Surrogate-model predictions

At the surrogate HSE06 level, interstitial O next to interstitial vanadium (V, which isn't a vacancy) in diamond cubic Si in Fd-3m (remark: shallow levels aren't counted) shows a (+/2+) level's depth below the conduction band minimum of 0.92 eV. According to ML-predicted HSE06, the F_O-La_Hf associate in ferroelectric orthorhombic HfO2 has a binding energy for E_F = E_v + E_g/2 (energy released on pairing) of 0.44 eV. At the ML-HSE06 level, the Be_Si-N_i associate in 4H-SiC shows a binding energy for E_F = E_v + E_g/2 (energy released on pairing) of 1.96 eV. At the ML-predicted HSE06 level, the Al_Ga-Na_Ga associate in GaN shows a binding energy for (Al_Ga–Na_Ga)^• from Al_Ga^× + Na_Ga^• (energy released on pairing) of 0.09 eV. At the surrogate HSE06 level, the Cd_Zr-Ge_Zr associate in monoclinic ZrO2 (remark: shallow levels aren't counted) shows a (+/2+) level relative to the valence band maximum of 0.17 eV. At the ML-HSE06 level, the Sn_Al-H_i associate in alpha-Al2O3 in R-3c shows a binding energy for n-type limit, E_F = E_c (energy released on pairing) of 0.3 eV. At the surrogate HSE06 level, the Si_N-N_i associate in AlN shows a binding energy for (Si_N–N_i)′′′′ from Si_N′ + N_i′′′ (energy released on pairing) of -0.54 eV. According to ML-estimated HSE06, Sr on Sn's site next to interstitial H in rutile SnO2 in P42/mnm has a binding energy for neutral defects (energy released on pairing) of 3.02 eV.